Machine-learning estimates, not calculations

{"formula": "TaNi₂(110) (I4/mmm) covered by Pt₃Ge₂(101) (Pnma)", "xc": "ML-r²SCAN+rVV10", "work of separation [J/m^2]": 3.39}
{"formula": "SmRh(100) (Pm-3m) covered by Nb₆C₅(11-1) (C2/m)", "xc": "ML-r²SCAN+rVV10", "work of separation [J/m^2]": 3.94}
{"formula": "Pd₄Se(001) (P-42₁c) covered by ZrB₁₂(100) (Fm-3m)", "xc": "ML-r²SCAN+rVV10", "work of separation [J/m^2]": 4.02}
{"formula": "R-3m HgIn(01-12) on F-43m BP(100)", "xc": "ML-r²SCAN+rVV10", "remark": "this method failed a lab check: work of separation", "work of separation [J/m^2]": 1.88}
{"formula": "YH₂(111) (Fm-3m) covered by Nb₃Ge(111) (Pm-3n)", "xc": "ML-r²SCAN+rVV10", "work of separation [J/m^2]": 2.35}
{"formula": "Pm-3m Mg3NF3(100) on R-3m CuAlO2(01-12)", "xc": "ML-r²SCAN+rVV10", "work of separation [J/m^2]": 1.44}
{"formula": "TaSi₂(0001) (P6₄22) covered by Cu₃Au(111) (Pm-3m)", "xc": "ML-r²SCAN+rVV10", "work of separation [J/m^2]": 3.45}
{"formula": "P63/mmc Ti(0001) on P4/nmm AcOBr(001)", "xc": "ML-r²SCAN+rVV10", "remark": "this method failed a lab check: work of separation", "work of separation [J/m^2]": 0.64}